Be8Ni8Cr14UO40 (space group P2/m), (10-1) surface / ML-DFT-r2SCAN / predicted band gap at the surface 0.7 eV
CaPa6CrSn12O31(100) slab (space group P1) / ML-DFT-r2SCAN / predicted band gap at the surface 0.9 eV
yttrium zinc oxide (Y2Zn2O5) (space group Fdd2), (130) slab / ML-DFT-r2SCAN / predicted band gap at the surface 2.6 eV
TaVO5 (space group P4/nmm), (001) surface / ML-DFT-r2SCAN / predicted band gap at the surface 2.2 eV
barium calcium magnesium fluoride (Ba2CaMg3F12) (space group R-3m), (0001) slab / ML-DFT-r2SCAN / predicted band gap at the surface 7.1 eV
Sr2B2O5(010) slab (space group P-1) / ML-DFT-r2SCAN / predicted band gap at the surface 4.1 eV
SrSiO3(101) slab (space group I4/mcm) / ML-DFT-r2SCAN / predicted band gap at the surface 4.0 eV
Cu2SiO4(001) slab (space group Fddd) / ML-r2SCAN+U / predicted band gap at the surface 1.0 eV
Sr5Nb4O15 (space group P-3m1), (10-11) surface / ML-DFT-r2SCAN / predicted band gap at the surface 3.0 eV
Hg3Be4Te7 (space group C2), (12-1) surface / ML-DFT-r2SCAN / predicted band gap at the surface 1.5 eV
barium molybdenum sulfide (BaMoS4) (space group P21/c), (10-1) slab / ML-DFT-r2SCAN / predicted band gap at the surface 1.7 eV
Ca14CuHgO16 (space group Pmmm), (011) surface / ML-r2SCAN+U / predicted band gap at the surface 0.8 eV
strontium barium arsenide (SrBa2As2) (space group P-3m1), (10-11) slab / ML-DFT-r2SCAN / predicted band gap at the surface 0.9 eV
cerium tantalum oxide (CeTaO4) (space group C2/c), (11-1) slab / ML-r2SCAN+U / predicted band gap at the surface 1.4 eV
potassium vanadium fluoride (KVF6) (space group P42/mcm), (001) slab / ML-DFT-r2SCAN / predicted band gap at the surface 3.4 eV
copper aluminum arsenide (CuAlAs2) (space group P-421m), (001) slab / ML-DFT-r2SCAN / predicted band gap at the surface 0.5 eV
Na2MgSbBr(110) slab (space group P4/nmm) / ML-DFT-r2SCAN / predicted band gap at the surface 1.5 eV
SrGa2As2O7(31-42) slab (space group R32) / ML-DFT-r2SCAN / predicted band gap at the surface 3.2 eV
strontium palladium tungsten oxide (Sr3PdWO6) (space group C2/c), (111) slab / ML-DFT-r2SCAN / predicted band gap at the surface 1.0 eV
yttrium indium tin selenide (Y3InSn2Se8) (space group C2/m), (201) slab / ML-r2SCAN+rVV10 / predicted band gap at the surface 0.6 eV
SrZn2MoN4 (space group P3121), (01-12) surface / ML-DFT-r2SCAN / predicted band gap at the surface 1.8 eV
cadmium calcium oxide (Cd2CaO3) (space group P-3m1), (10-11) slab / ML-DFT-r2SCAN / predicted band gap at the surface 1.3 eV
copper manganese lead sulfide (Cu2MnPbS4) (space group Pmn21), (120) slab / ML-DFT-r2SCAN / predicted band gap at the surface 0.5 eV
Mg2InAsN4(010) slab (space group Pmn21) / ML-DFT-r2SCAN / predicted band gap at the surface 1.8 eV
calcium zirconium oxide (Ca2ZrO4) (space group Pbam), (011) slab / ML-DFT-r2SCAN / predicted band gap at the surface 3.6 eV
SrZrB2S6(0001) slab (space group R-3) / ML-r2SCAN+rVV10 / predicted band gap at the surface 1.7 eV
MgTa2Al14Zn7O32(100) slab (space group P21/c) / ML-DFT-r2SCAN / predicted band gap at the surface 0.6 eV
scandium vanadium oxide (ScVO4) (space group P2/c), (110) slab / ML-DFT-r2SCAN / predicted band gap at the surface 2.1 eV
CsPO3(001) slab (space group P212121) / ML-DFT-r2SCAN / predicted band gap at the surface 5.5 eV
strontium iron ruthenium oxide (Sr2FeRuO6) (space group C2/m), (001) slab / ML-DFT-r2SCAN / predicted band gap at the surface 0.8 eV
K7Gd3Si2Pb3S20(11-20) slab (space group P3m1) / ML-r2SCAN+rVV10 / predicted band gap at the surface 0.7 eV
lutetium zirconium selenide (Lu2ZrSe5) (space group Pnma), (101) slab / ML-DFT-r2SCAN / predicted band gap at the surface 1.0 eV